Estimated by a model fitted to DFT

Crystal	Method	Work of interfacial separation [J m-2]
I4/mcm Nb5Si3(100) on Fm-3m NdTe(100)	surrogate r2SCAN+rVV10	2.03